Calculated results with some random noise added

formula	space group	case	method	result
zinc-blende indium phosphide	No. 216	pair made of Be incorporated on the In sublattice and Si incorporated on the In sublattice	approximate HSE	pair binding energy for neutral defects (energy cost of separating the pair) 1.73 eV
diamond cubic silicon	-	pair made of substitutional As and substitutional C	approximate HSE	pair binding energy for E_F = E_v + E_g/2 (energy cost of separating the pair) -0.63 eV